- BaAg6F12 (space group P1): ML-r²SCAN hole mass (along c) 9.1 m_e
- Cs3Bi (space group P-3c1): ML-r²SCAN+rVV10 hole mass (along c) 2.60 m_e
- RbNaY2Cr4O16 (space group P-1): ML-r²SCAN hole mass (along c) 13.4 m_e
- Zr2MnSnS3O6 (space group P-1): ML-r²SCAN+rVV10 hole mass (along c) 5.2 m_e